Estimates for ideal, clean interfaces

According to estimated r2SCAN+rVV10, RbLuSe2(10-14) covered by SnO2(100) has an ideal work of separation of 0.92 J m-2.
At the estimated r2SCAN+rVV10 level, F-43m GaSb(111)B on I4/mcm TlInTe2(100) shows an ideal work of separation of 0.39 J m-2.
At the estimated r2SCAN+rVV10 level, I4/m Nb5Te4(100) on Fd-3m YRh2(110) shows an ideal work of separation of 1.59 J m-2.
At the estimated r2SCAN+rVV10 level, As(0001) covered by Ni3C(11-23) shows an ideal work of separation of 1.75 J m-2.
According to estimated r2SCAN+rVV10, AgScO2(0001) covered by ThN(111) (remark: this method failed a lab check: work of separation) has an ideal work of separation of 2.3 J m-2.
At the estimated r2SCAN+rVV10 level, NaN3(01-12) covered by Hf3Si2(100) (remark: this method failed a lab check: work of separation) shows an ideal work of separation of 1.37 J m-2.
At the estimated r2SCAN+rVV10 level, InTe(111) covered by rock-salt NbN(100) shows an ideal work of separation of 1.06 J m-2.
At the estimated r2SCAN+rVV10 level, Cmcm InBr(010) on P42/mnm TiO2(100) shows an ideal work of separation of 0.33 J m-2.
According to estimated r2SCAN+rVV10, TaS2(0001) covered by PtTe(0001) has an ideal work of separation of 0.43 J m-2.
According to estimated r2SCAN+rVV10, TmNiSb(110) covered by Cu2SnTe3(010) (remark: this method failed a lab check: work of separation) has an ideal work of separation of 1.6 J m-2.
According to estimated r2SCAN+rVV10, Na2O(111) covered by YZn(111) (remark: this method failed a lab check: work of separation) has an ideal work of separation of 1.18 J m-2.
At the estimated r2SCAN+rVV10 level, BaI2(100) covered by K3OI(110) shows an ideal work of separation of 0.25 J m-2.
According to estimated r2SCAN+rVV10, cubic HfO2(111) covered by CoGa(111) (remark: this method failed a lab check: work of separation) has an ideal work of separation of 1.43 J m-2.
At the estimated r2SCAN+rVV10 level, tetragonal BaTiO3(100) covered by SnF4(001) shows an ideal work of separation of 0.66 J m-2.
At the estimated r2SCAN+rVV10 level, Nb5Se4(110) covered by IrO2(101) shows an ideal work of separation of 2.3 J m-2.
According to estimated r2SCAN+rVV10, Pnma MoGe2(001) on P21/c HfO2(11-1) (remark: this method failed a lab check: work of separation) has an ideal work of separation of 1.58 J m-2.